Machine-learning estimates, not calculations

Calculations on the β-PbF2(110)/hexagonal MoSe2(0001) interface with surrogate r2SCAN+rVV10 yield a work of separation W_sep of 0.3 J/m².
Calculations on the tetragonal TiAl(110)/cubic CaS(100) interface with surrogate r2SCAN+rVV10 (remark: this method failed a lab check: work of separation) yield a work of separation W_sep of 1.4 J/m².